Estimates, from a fitted model

Columns: ML-estimated Youngs modulus [GPa]; ML-estimated volume per atom [Å³/atom]; ML-estimated formation enthalpy [eV/atom]
Cu₂Ga₀.₁₄Ge₀.₈₆Se₃ 56 22 -0.32
ordered Ta₀.₅Nb₀.₅FeO₄ 213 11.2 -2.46
Ti₄SnC₃ 299 12.6 -0.89
KSn₁₀ 39.1 29 -0.13
Ba0.42Ni4Sb10.8Ge1.2 109 22 -0.23
Al₀.₆₄As₀.₁₆Co₆.₃₂W₀.₈₈ 261 11.6 -0.09
La6Mn7Sn11 85 24 -0.56
FeCN₁₀H₆ 25.4 10.5 0.10